Surrogate-model predictions

α-quartz SiO2 in P3221, Cd on Si's site next to Sc on Si's site / ML-predicted HSE06 / pair binding energy (Cd_{Si}⁻¹ + Sc_{Si}⁻¹ ⇌ (Cd_{Si}–Sc_{Si})⁻², positive if bound): -0.3 eV
wurtzite ZnO in P63mc, C on O's site next to Ca on Zn's site / ML-HSE06 / pair binding energy (C_{O}⁺⁴ + Ca_{Zn}⁰ + h⁺ ⇌ (C_{O}–Ca_{Zn})⁺⁵, positive if bound): 0.7 eV
monoclinic ZrO2 in P21/c, Ge on Zr's site next to Re on Zr's site / ML-estimated HSE06 / pair binding energy (neutral defects, positive if bound): 0.19 eV
diamond cubic Si, tin–tungsten defect pair (SnSi–WSi) / ML-predicted HSE06 / pair binding energy (Sn_{Si}⁰ + W_{Si}⁰ ⇌ (Sn_{Si}–W_{Si})⁰, positive if bound): 0.09 eV